Formula, Space group, System, Theory, Remark, Result
Ti3Sb3Rh9CO4, P4/nmm, (101) facet, "ML-BEEF-vdW, on RPBE's structures", -, H adsorption energy (BEEF-vdW) -0.53 eV
amorphous Ga60Zr24Sn10W6 oxide, -, -, ML-r2SCAN meta-GGA, a learned potential made the glass, DC dielectric constant 14.3